Task: estimate the ML-r²SCAN+rVV10 result for CsAuI4 [C2/c].
Answer: conduction-band effective mass along c 0.92 mₑ

Q: What does ML-r2SCAN give for Ca3Mg3V3IrO13 [Cc]?
A: The conduction-band effective mass along c is 7.6 mₑ.

Task: estimate the ML-r2SCAN result for Li2HgSnSe4 [Pmn21].
Answer: conduction-band effective mass along c 0.208 mₑ

Task: estimate the ML-r²SCAN+rVV10 result for C4H4SrN4S6 [P-1].
Answer: conduction-band effective mass along c 3.1 mₑ

Task: estimate the ML-r2SCAN result for NaLiB2C2 [P63/mmc].
Answer: conduction-band effective mass along c 0.70 mₑ

Task: estimate the ML-r²SCAN+U result for Mg4V3O7 [C2/m].
Answer: conduction-band effective mass along c 0.43 mₑ

Q: What does ML-r²SCAN+rVV10 give for Ca6Er2Bi2Te9Se3 [P63/mmc]?
A: The conduction-band effective mass along c is 1.92 mₑ.

Task: estimate the ML-r2SCAN result for AlPbO3 [P-31m].
Answer: conduction-band effective mass along c 0.40 mₑ

Task: estimate the ML-r2SCAN result for Sc7TiGe2N11 [I4/mmm].
Answer: conduction-band effective mass along c 1.24 mₑ

Q: What does ML-r2SCAN give for CaBiO2Br [P21/m]?
A: The conduction-band effective mass along c is 1.00 mₑ.

Task: estimate the ML-r²SCAN+rVV10 result for CuGdBr4 [P-42c].
Answer: conduction-band effective mass along c 20.4 mₑ

Q: What does ML-r2SCAN give for Sr2KLi2GaO7 [P21/m]?
A: The conduction-band effective mass along c is 1.34 mₑ.

Q: What does ML-r²SCAN+U+rVV10 give for CsKY2Cl8 [C2/m]?
A: The conduction-band effective mass along c is 3.2 mₑ.

Q: What does ML-r²SCAN+rVV10 give for CsNaTlSb [R3m]?
A: The conduction-band effective mass along c is 0.62 mₑ.

Q: What does ML-r2SCAN give for CsVO2(SO4) [Pbcm]?
A: The conduction-band effective mass along c is 6.4 mₑ.

Q: What does ML-r²SCAN+rVV10 give for Ra6N3F2Cl [P-3m1]?
A: The conduction-band effective mass along c is 0.56 mₑ.